Machine-learning estimates, not calculations

ML-r2SCAN gives interstitial C diffusion in HfO2 in Pca21 (polar orthorhombic, charge 0) a migration barrier of 1.43 eV.